| formula | space group | theory | result |
|---|---|---|---|
| Sr$_{3}$Ir$_{2}$O$_{9}$ | R$\bar{3}$c, #167 | ML-r²SCAN | largest site-resolved magnetic moment 1.04 μ_B |
| Sc$_{4}$PdInAl$_{2}$ | R$\bar{3}$m, #166 | ML-r²SCAN | single-crystal elastic constant C11 160 GPa |
| bismuth telluride | P2$_{1}$/m, #11 | ML-r²SCAN shifted to the HSE06 gap+SOC | theoretical maximum power conversion efficiency of a 0.5 μm thick solar cell from direct absorption 14.9 % |
| Si14H18F2N2Ir | P-1 | ML-r²SCAN+rVV10 shifted to the HSE06 gap | birefringence in the long-wavelength limit 0.190 |